Estimated by a model fitted to DFT

ferroelectric orthorhombic HfO$_2$, Fe–La defect pair (Fe$_\text{i}$–La$_\text{Hf}$) by ML-estimated HSE06 → binding energy (positive if they attract) (between neutral defects) 3.34 eV
3C-SiC (F-43m), N on C's site next to interstitial Li by ML-HSE06 → binding energy (positive if they attract) (Fermi level at the conduction band's bottom) -0.25 eV